Surrogate-model predictions

According to ML-estimated r2SCAN+rVV10, P63/mmc Re(0001) on Cmc21 Y3GaO6(110) (remark: this method failed a lab check: work of separation) has a work of separation of 1.17 J/m2. According to ML-estimated r2SCAN+rVV10, cubic Nb3Pt(110) covered by hexagonal NbN(10-10) has a work of separation of 4.21 J/m2. According to ML-estimated r2SCAN+rVV10, cubic Co2MnSi(211) covered by cubic ZrIr3(100) has a work of separation of 4.86 J/m2. At the ML-estimated r2SCAN+rVV10 level, Tl(0001)/Pd2Si(10−11) (remark: this method has passed no lab check, and failed one on pairs that react) shows a work of separation of 1.59 J/m2. At the ML-estimated r2SCAN+rVV10 level, rhombohedral FeBO3(0001) covered by rhombohedral InF3(0001) shows a work of separation of 0.64 J/m2. At the ML-estimated r2SCAN+rVV10 level, face-centered cubic Pd(100) covered by cubic V3Si(110) shows a work of separation of 4.96 J/m2. At the ML-estimated r2SCAN+rVV10 level, Pd(001)/V-terminated V3Si(111) (remark: this method has passed no lab check, and failed one on pairs that react) shows a work of separation of 4.68 J/m2. At the ML-estimated r2SCAN+rVV10 level, body-centered cubic Ta(110) covered by trigonal Co2AlSi2(0001) shows a work of separation of 4.46 J/m2.